Neither calculated nor measured, every value below is a machine-learned model's estimate of what the named method would find. Some random noise has been added.

The estimated r2SCAN value of the bulk-to-interface segregation energy for an interstitial Ru atom at an interface site in the Sb/Si(111) stack (remark: an idealized interface) is -0.91 eV.
The work of separation that estimated r2SCAN assigns to the Ag(001)/rhombohedral MoB2-type MoB2(10-14) junction incorporating Al at an areal density of 10.0 nm^-2 (remark: not checked against measurements) is 1.95 J/m².
Turning to Ta on the Si sublattice next to a single Pd interstitial in SiGe (remark: all defects neutral), the estimated HSE06 defect-pair binding energy amounts to about 1.85 eV.
As for molybdenum disilicide-type WSi2(101) covered first with 1.4e15 Cl atoms per square centimetre and then with Ga(010) (remark: this method has passed no lab check, and failed one on pairs that react), the separation energy per unit area (after relaxation, impurity kept on the side that minimizes the energy) with estimated r2SCAN+rVV10 comes out at 1.70 J/m².
Estimated stepwise interstitial binding energy for a single C interstitial added to the AlV complex in Ge (remark: all defects neutral) (estimated HSE06): 4.8 eV.
The complex binding energy (sum of the two neutral formation energies minus that of the neutral pair) obtained with estimated HSE06 for monolayer MoTe2 with one N atom in place of a host Mo atom sitting right next to a single S atom replacing Mo is 1.4 eV.
Note on the complex formed when Cr at an interstitial site joins a monovacancy with one Ge substituted in its first shell in silicon (remark: all defects neutral): interstitial-to-cluster binding energy with estimated HSE06 is about 3.2 eV.
Result for an interstitial C atom at the interface of SiGe(110) with an overlayer of Hf2Cu (relaxed from COD 1524980) (remark: an idealized interface), estimated r2SCAN level, interface segregation energy: about -3.3 eV.
Entry for Pt(111) on SrF2(110) (fluorite structure) with 0.45 ML of H where the two meet (remark: not checked against measurements): estimated r2SCAN work of adhesion (energy per area to part the interface into relaxed surfaces, leaving the impurity where the energy is lower) = about 0.2 J/m2.
Using estimated HSE06, we find that the binding energy (energy released when two neutral defects form a neutral pair) for a defect pair in rhombohedral LaAlO3 with Li at an interstitial site next to an interstitial W atom is about 0.6 eV.
The predicted pair binding energy (neutral charge states, negative if unbound) for H occupying one Sb site as a nearest neighbour of one Co atom in an interstitial position in zinc-blende GaSb, using estimated HSE06, is 2.06 eV.
Turning to a defect pair in SiGe (F-43m) with substitutional Ru on the Si site next to the Ba-on-Si substitution, the estimated HSE06 pair binding energy (neutral charge states, negative if unbound) amounts to 0.9 eV.
The total complex binding energy (summed formation energies of the neutral constituents minus that of the neutral cluster) obtained with estimated HSE06 for a cluster of one Ge and one Al substituted next to a vacancy in silicon is 2.47 eV.
For Zr at a site normally held by Ge and Pt on the Ge sublattice in adjacent positions in the Ge (Fd-3m) lattice, estimated HSE06 gives the binding energy (neutral pair relative to its separate neutral parts, positive if bound) as 1.04 eV.
This section concerns the Al(111)/Ti-ended Mn5Si3-type Ti5Si3(0001) junction incorporating Ti at a dose of 8.4e14 cm^-2 (remark: this method has passed no lab check, and failed one on pairs that react), whose work of separation (relaxed, with the impurity staying on whichever surface gives the lower energy) in estimated r2SCAN+rVV10 is 3.2 J/m2.
The table lists the estimated HSE06 defect-pair binding energy for the first-neighbour pair formed by Nb occupying one Ga site and Ta occupying one Ga site in β-Ga2O3 (remark: all defects neutral) as about -1.34 eV.
